Approximate values from a learned model for materials that may not exist (not simulated directly).

amorphous Ge37Se41In22 by ML-r²SCAN (remark: a learned potential made the glass) → static dielectric constant 27
Pm-3m CoAl(110) on P-6m2 WC(11-20) by ML-r²SCAN+rVV10 (remark: this method failed a lab check) → work of separation 4.4 J/m²
melt-quenched amorphous Te0.88Pb0.12Ox by ML-r²SCAN with HSE06's shift (remark: a learned potential made the glass; this method failed a lab check) → predicted Tauc gap 3.6 eV
HfC (R3m) by ML-r²SCAN → bulk modulus 242 GPa
PbTiO3/Ca0.5Pb0.5Hf0.25Ge0.75O3 interface, coherently strained to (001)-oriented YLuO3 by an ML model of a dielectric-dependent hybrid + SOC (remark: this method failed a lab check) → electron barrier from the first layer into the second 0.9 eV
LaTc on amorphous SiO2 by ML-r²SCAN (remark: a learned potential made the glass; this method failed a lab check) → effective work function 3.0 eV
TmTaC2 (R-3m), Tm–Ta exchange defect, charge: 0 by ML-r²SCAN → energy to exchange two nearby atoms 2.1 eV
BaAl2Se8S4 (Cc), Se vacancy by ML-HSE (remark: further charges may be stable) → transition level above valence band (0/-1) 2.0 eV